## amorphous Se61S36As3
ML-r2SCAN+rVV10 results
remark: a learned potential made the glass
energy of formation: 0.10 eV per atom

## Ca(111) deposited on Si3N4(10−10) (β-silicon nitride structure)
ML-r2SCAN+rVV10 results
remark: this method failed a lab check
W_sep: 2.71 J/m2